Properties predicted by machine learning for possibly hypothetical materials (not calculations):

ML-r2SCAN+rVV10 with HSE06 band edges run on tetragonal BaO2 (001)/rhombohedral Sb2Te3 (0001) heterojunction finished: valence band offset (BaO2 relative to Sb2Te3) = -1.02 eV